The numbers that follow are not calculations or measurements: all are machine-learned estimates of what the specified method would give. Some random noise has been added.

[estimated HSE06] The trap binding energy (last interstitial only, all species neutral, positive if trapped) for a single C3V defect in silicon with Nb at an interstitial site attached is 4.4 eV.
The predicted defect-pair binding energy (all species neutral, positive for attraction) for one Li atom in place of a host Ge atom adjacent to interstitial B in SiGe (F-43m), using estimated HSE06, is 4.92 eV.
Checked the estimated HSE06 full dissociation energy (cost of separating the cluster into a vacancy and individual dopants, all neutral) for the vacancy-dopant cluster As3PV in Ge (Fd-3m) and got 6.3 eV.
Estimated HSE06 puts the binding energy for SiGe (F-43m) with Li substituting for Si sitting right next to the Al_Si substitutional defect (remark: all defects neutral) at 1.0 eV.
What does estimated HSE06 give for the pair dissociation energy (energy needed to split the neutral pair into isolated neutral defects) of the Hf_Ge substitutional defect directly beside C occupying one Ge site in SiGe, ordered as zinc blende (the real alloy is random)? 0.34 eV.
Applied to a vacancy with two Be and one Te on neighbouring lattice sites in silicon (remark: all defects neutral), estimated HSE06 gives the total vacancy-dopant binding energy as 5.99 eV.
For a system consisting of the W-on-Si substitution next to an interstitial Ta atom in silicon, the estimated HSE06 association energy (energy released on pairing, with all species neutral) is 2.3 eV.
Estimated HSE06 pair dissociation energy (energy needed to split the neutral pair into isolated neutral defects) for a substitutional Br atom and Cu at an interstitial site side by side in germanium: about 1.4 eV.
The estimated HSE06 result for the defect-pair binding energy (all species neutral, positive for attraction) of a defect pair in germanium with the Na interstitial next to Mn at an interstitial site is 1.1 eV.
The neutral binding energy (referenced to the two isolated neutral defects, positive if pairing is favoured) that estimated HSE06 assigns to the first-neighbour pair formed by the Sc interstitial and an extra Au atom between lattice sites in SiGe, ordered as zinc blende (the real alloy is random) is about 1.49 eV.
We consider the nearest-neighbour pair of a substitutional Re atom and a single Pd interstitial in silicon, for which the estimated HSE06 neutral-state binding energy is 2.4 eV.
